Machine-learning estimates, not calculations

formula  functional  remark  ideal work of separation [J/m²]
MoP(10$\bar{1}$0) [P$\bar{6}$m2]/HfSe$_2$(0001) [P$\bar{3}$m1] junction  estimated r2SCAN+rVV10  this method failed a lab check: work of separation  0.4
ScSb(100) [Fm$\bar{3}$m]/NdSe$_2$(100) [P2$_1$/c] junction  estimated r2SCAN+rVV10  this method failed a lab check: work of separation  1.2